Estimates, from a fitted model

# ML-estimated volume per atom [Å³ per atom]; ML-estimated incompressibility [GPa]
Sr2AsAu = 28.0, 45.0
La3AlTiO7 = 14.28, 125
Rb3GeTe3 = 40.4, 13.9
CdZnZrK2F10 = 14.51, 52
Ba4CoNbO8 = 15.83, 96
MgSeO4 = 12.03, 62
monoclinic CuLi2H4S2O10 [P2_1/c] = 9.63, 40.1
Lu6Ti2Fe = 24.1, 65
BaMoBr4O15 = 15.99, 24.9
NaAs3Se2O12 = 13.78, 41.5
Ho2Re3Si2 = 17.70, 164
Zr6LaN9 = 12.86, 191
VH14C4S2N2F4 = 9.68, 15.5
K3V5S4H8O24 = 11.60, 38.5
CuAsH4O5Cl = 11.02, 33.3
Sr0.03Ba0.97MgRh = 25.9, 35.6
SmLaCl4 = 27.3, 37.2
Sr3TaBi3Si2O14 = 14.65, 80
V3GeS6 = 17.50, 76
C6ISiZr11 = 16.35, 154
H3Cu2SeC4N2Cl = 13.48, 19.6
CsHPN2O2 = 15.67, 21.2
Ba0.96Ca0.04Sm2PtO5 = 14.65, 144
MgNiO2 = 9.21, 170